Surrogate-model predictions

With estimated DFT-HSE06, we obtain for the aluminum–carbon complex (Al_Mg–C_Mg) in magnesium oxide (remark: shallow levels aren't counted) a transition level above valence band (-1/-3) of 5.93 eV.

With ML-predicted DFT-HSE06, we obtain for Si on Sn's site next to interstitial C in rutile SnO2 (P42/mnm) (remark: shallow levels aren't counted) a transition level above valence band (+2/0) of 2.74 eV.

Calculations on the magnesium–yttrium complex (Mg_Ge–Y_Ge) in quartz-type germanium dioxide with ML-predicted DFT-HSE06 (remark: shallow levels aren't counted) yield a transition level above valence band (-2/-3) of 4.36 eV.

Calculations on the sodium–tellurium complex (Na_Ga–Te_As) in gallium arsenide with ML-estimated DFT-HSE06 (remark: shallow levels aren't counted) yield a transition level above valence band (0/-1) of 0.09 eV.